Estimated by a model fitted to DFT

[ML-predicted HSE06] germanium, C on the Ge sublattice and an interstitial Fe atom on neighbouring sites (remark: shallow levels aren't counted): transition level for +1/0 relative to the VBM = 0.47 eV
[ML-HSE06] monoclinic ZrO2, complex of cadmium in place of one zirconium atom and the zirconium vacancy (remark: shallow levels aren't counted): energy of the 0/-1 transition above the valence band top = 1.31 eV
[estimated HSE06] monoclinic HfO2 (P21/c), nearest-neighbor pair of interstitial N and Ba replacing a Hf atom (remark: shallow levels aren't counted): ε(+1/0) referenced to the valence band edge = 1.65 eV
[ML-estimated HSE06] alpha-Al2O3 (R-3c), Li-on-Al substitution next to the V_Al defect (remark: shallow levels aren't counted): ε(0/-1) referenced to the valence band edge = 1.61 eV
[surrogate HSE06] bixbyite Sc2O3, Re replacing a Sc atom paired with a Ta atom occupying a Sc site (remark: shallow levels aren't counted): energy of the +5/+4 transition above the valence band top = 0.89 eV
[ML-predicted HSE06] sphalerite ZnSe, nearest-neighbor pair of a silicon atom occupying a zinc site and a hafnium atom occupying a zinc site (remark: shallow levels aren't counted): transition level above valence band (+1/0) = 2.11 eV
[surrogate HSE06] β-Ga2O3, Sn_Ga-Li_i complex (remark: shallow levels aren't counted): +2/0 ionization level above the VBM = 4.13 eV
[ML-predicted HSE06] HfZrO4 (Pc), As_O-Si_Zr pair, an ordered alloy (remark: shallow levels aren't counted): E(+5/+3) − E_VBM = 1.92 eV